Mg9Ni2Sn12Ru4 [Pm] by ML-r²SCAN -> Drude plasma frequency 3.03 eV